Machine-learning estimates, not calculations

crystal; space group; system; functional; remark; result
zinc-blende GaAs; F-43m; first-neighbour pair formed by one Cd atom in place of a host Ga atom and the O_As substitutional defect; surrogate HSE06; -; pair binding energy at total charge -2 0.32 eV
β-Ga2O3; -; substitutional Hf on the Ga site adjacent to the Ta_Ga substitutional defect; ML-estimated HSE06; -; binding energy of the +2 complex -0.27 eV
baddeleyite (ZrO2); -; complex of In in place of one Zr atom and substitutional Mg on the Zr sublattice; ML-predicted HSE06; -; binding energy (positive if they attract) (Fermi level at the host's own trapped hole's level) 0.6 eV
monoclinic HfO2; P21/c; N_i-Ni_i pair; estimated HSE06; shallow levels aren't counted; +3/+2 charge-state transition energy above the VBM 1.88 eV
CdTe; -; diffusing Ge interstitials [0], zinc-blende; ML-r2SCAN; -; diffusion barrier 0.55 eV
2H-AlN; -; Y at a site normally held by Al and a single Nb atom replacing Al on neighbouring sites; estimated HSE06; -; binding energy (positive if they attract) (between neutral defects) 0.29 eV
tetragonal SrTiO3; I4/mcm; single O atom replacing Ti and interstitial Cr on neighbouring sites; surrogate HSE06; -; binding energy for E_F pinned at the host's own trapped hole's level 0.45 eV
theta-Al2O3; C2/m; N_O-Cl_i complex; ML-estimated HSE06; shallow levels aren't counted; E(+2/+1) − E_VBM 0.95 eV